# Machine-learning estimates for known or invented materials

With ML-r2SCAN+rVV10 shifted to the HSE06 gap, we obtain for C18H18O2S2 (space group P21/c) an Abbe number Vd of 18.1.
With ML-r2SCAN shifted to the HSE06 gap, we obtain for orthorhombic Ba3CuSb2O9 (space group Cmc2_1) an Abbe number Vd of 16.6.
With ML-r2SCAN shifted to the HSE06 gap, we obtain for trigonal K5Al(PO4)2F2 (space group P-3) an Abbe number Vd of 87.
Calculations on hexagonal RbBaBe3F9 (space group P-6c2) with ML-r2SCAN shifted to the HSE06 gap yield an Abbe number Vd of 121.
With ML-r2SCAN+U shifted to the HSE06 gap, we obtain for Co4Pb3F20 (space group R-3) an Abbe number Vd of 11.0.
Calculations on trigonal Ca3SeS2 (space group P-3m1) with ML-r2SCAN shifted to the HSE06 gap yield an Abbe number Vd of 18.0.
Calculations on hexagonal Ca7Si2O8(OH)6 (space group P6_3) with ML-r2SCAN shifted to the HSE06 gap yield an Abbe number Vd of 61.3.
With ML-r2SCAN+rVV10 shifted to the HSE06 gap, we obtain for triclinic Li2SeBr6 (space group P1) an Abbe number Vd of 5.73.
Calculations on orthorhombic ordered Na0.125Li0.875CaPaS4 (space group Pmn2_1) with ML-r2SCAN+rVV10 shifted to the HSE06 gap yield an Abbe number Vd of 8.9.
With ML-r2SCAN shifted to the HSE06 gap, we obtain for orthorhombic LuRhF6 (space group Fmm2) an Abbe number Vd of 41.7.
Calculations on monoclinic C20H13ClO2S (space group P2/c) with ML-r2SCAN+rVV10 shifted to the HSE06 gap yield an Abbe number Vd of 9.0.
With ML-r2SCAN+U shifted to the HSE06 gap, we obtain for rhombohedral CdNi2WO6 (space group R3) an Abbe number Vd of 19.0.